Predictions of a model fitted to DFT (not calculations)

Within ML-r2SCAN+rVV10, Nb2CS2/ML MoSe2 is found to have a work of adhesion W_adh for rigid separation of 0.37 J/m^2.

Pd(111)/ML MoSi2N4 was studied in ML-r2SCAN+rVV10, where its work of adhesion W_adh for rigid separation equals 0.61 J/m^2.

Within ML-r2SCAN+rVV10, Pb(100)/ML MoSSe (S side down) is found to have a work of adhesion W_adh for rigid separation of 0.42 J/m^2.

Sn(100)/ML ZrS2 was studied in ML-r2SCAN+rVV10, where its work of adhesion W_adh for rigid separation equals 0.47 J/m^2.

TaN(100)/ML PbI2 was studied in ML-r2SCAN+rVV10, where its work of adhesion W_adh for rigid separation equals 1.66 J/m^2.

Within ML-r2SCAN+rVV10, monolayer SnSe2 on Td-MoTe2 is found to have a work of adhesion W_adh for rigid separation of 0.26 J/m^2.

monolayer Bi2Se3 on Rh(100) was studied in ML-r2SCAN+rVV10, where its work of adhesion W_adh for rigid separation equals 3.67 J/m^2.

monolayer Bi2Te3 on Pt3Sn(111) was studied in ML-r2SCAN+rVV10, where its work of adhesion W_adh for rigid separation equals 1.13 J/m^2.

Bi(01-12)/ML MoSe2 was studied in ML-r2SCAN+rVV10, where its work of adhesion W_adh for rigid separation equals 0.36 J/m^2.

Ni(110)/ML PtSe2 was studied in ML-r2SCAN+rVV10, where its work of adhesion W_adh for rigid separation equals 1.88 J/m^2.

Within ML-r2SCAN+rVV10, NiSi2(110)/ML MoSe2 is found to have a work of adhesion W_adh for rigid separation of 0.37 J/m^2.

Within ML-r2SCAN+rVV10, Rh(100)/ML WSe2 is found to have a work of adhesion W_adh for rigid separation of 1.35 J/m^2.

Within ML-r2SCAN+rVV10, Ir(100)/ML BiOBr is found to have a work of adhesion W_adh for rigid separation of 0.71 J/m^2.

Within ML-r2SCAN+rVV10, PdTe2/ML BiOI is found to have a work of adhesion W_adh for rigid separation of 0.23 J/m^2.

In(001)/ML ZrNCl was studied in ML-r2SCAN+rVV10, where its work of adhesion W_adh for rigid separation equals 0.29 J/m^2.

TaS2/ML GeS was studied in ML-r2SCAN+rVV10, where its work of adhesion W_adh for rigid separation equals 0.37 J/m^2.

Within ML-r2SCAN+rVV10, IrTe2/ML HfSe2 is found to have a work of adhesion W_adh for rigid separation of 0.28 J/m^2.

Au(110)/ML HfS2 was studied in ML-r2SCAN+rVV10, where its work of adhesion W_adh for rigid separation equals 0.72 J/m^2.

Ti(0001)/ML GaS was studied in ML-r2SCAN+rVV10, where its work of adhesion W_adh for rigid separation equals 5.99 J/m^2.

Sn(101)/ML Bi2Te3 was studied in ML-r2SCAN+rVV10, where its work of adhesion W_adh for rigid separation equals 0.41 J/m^2.

Within ML-r2SCAN+rVV10, Ti2CCl2/ML WSSe (S side down) is found to have a work of adhesion W_adh for rigid separation of 0.29 J/m^2.

AuAl2(111)/ML PdS2 was studied in ML-r2SCAN+rVV10, where its work of adhesion W_adh for rigid separation equals 1.42 J/m^2.

Within ML-r2SCAN+rVV10, CoSi2(111)/ML HfSe2 is found to have a work of adhesion W_adh for rigid separation of 0.53 J/m^2.

monolayer HfSe2 on Zn(0001) was studied in ML-r2SCAN+rVV10, where its work of adhesion W_adh for rigid separation equals 0.49 J/m^2.